Estimated by a model fitted to DFT

Compound & Symmetry & Case & Functional & Result \\
\hline
4H-carborundum & - & oxygen–niobium defect pair (O(i)–Nb(Si)) & estimated HSE06 & binding energy (positive if they attract) (Nb_Si(0) + O_i(0) → Nb_Si–O_i(0)) 1.01 eV \\
monoclinic hafnium dioxide & P21/c & carbon–beryllium defect pair (C(i)–Be(Hf)) & ML-HSE06 & binding energy (positive if they attract) (Be_Hf(-2) + C_i(0) → Be_Hf–C_i(-2)) 1.79 eV \\